| Compound | Space group | System | Theory | Result |
|---|---|---|---|---|
| Cr9Si2O15(CH3)2(LaO3) | P-1 | - | ML-r2SCAN+U+rVV10 | magnetic polarization J 0.004 T |
| triclinic SnPa₂Ba₂Rb₃As₉ | P1̄, no. 2 | - | ML-r2SCAN+rVV10 shifted to the HSE06 gap | ideal solar cell efficiency for a 0.5 μm thick absorber with direct absorption only 27.1 % |
| K9Ca6PaNb2O18 | C2/m | - | ML-r2SCAN shifted to the HSE06 gap | predicted offset of the absorption onset above the band gap 0.199 eV |
| tetragonal PdK₅O₂Br | P4/mmm, no. 123 | - | ML-r2SCAN+rVV10 shifted to the HSE06 gap | refractive index n (λ → ∞) 1.78 |
| Ba2Sb2O7 | Imma | - | ML-r2SCAN shifted to the HSE06 gap | energy at which direct absorption first reaches 1 per micrometre 3.58 eV |
| Ca3Ta2SO7 | P-1 | - | ML-r2SCAN | hole density-of-states effective mass 5.2 m_e |
| triclinic Na₂Ca₄B₃W₃O₁₇ | P1̄, no. 2 | at T = 300 K | ML-r2SCAN+U | lattice thermal conductivity along [001] 2.48 W/mK |
| trigonal Ga₂Al₆Mn₄Sr | P3m1, no. 156 | - | ML-r2SCAN | ρλ product along the least favorable axis 60 ×10⁻¹⁶ Ω m² |
| monoclinic Ga₂AgSr₈ | Cm, no. 8 | - | ML-r2SCAN | −ε′/ε″ (633 nm) 0.42 |
| orthorhombic Au₂ScSi | Cmcm, no. 63 | - | ML-r2SCAN | average acoustic velocity 2.36 km/s |
| monoclinic ZnBeDyKSe₄ | P2₁/c, no. 14 | - | ML-r2SCAN+rVV10 and r2SCAN | vibrational frequency with the highest IR intensity 398 1/cm |
| orthorhombic BiGd₃O₄Br₄ | Amm2, no. 38 | at T = 300 K | ML-r2SCAN | percentage of the inverse lifetime of heat-carrying phonons due to four-phonon collisions 12.6 |